ML-DFT-r2SCAN gives MoRh₅In₄ (space group No. 123) a sunlight absorbed by an opaque piece of 40.0 %.

ML-DFT-r2SCAN predicts that IrF2 (space group Pa-3) has a sunlight absorbed by an opaque piece of 63.5 %.

ML-DFT-r2SCAN predicts that SrIn4Au2 (space group Cmmm) has a sunlight absorbed by an opaque piece of 24.1 %.

ML-DFT-r2SCAN gives CaNdIn₄Sn₃Au₄ (space group No. 160) a sunlight absorbed by an opaque piece of 35.1 %.

ML-DFT-r2SCAN gives Zr₄Sc₂Co₃Rh₉ (space group No. 12) a sunlight absorbed by an opaque piece of 41.8 %.

ML-DFT-r2SCAN predicts that MgAg (space group R-3m) has a sunlight absorbed by an opaque piece of 19.4 %.

ML-DFT-r2SCAN gives ordered NiGe₀.₅Sn₀.₅As₂ (space group No. 1) a sunlight absorbed by an opaque piece of 46.3 %.

ML-DFT-r2SCAN gives GdTe (space group Fm-3m) a sunlight absorbed by an opaque piece of 48.1 %.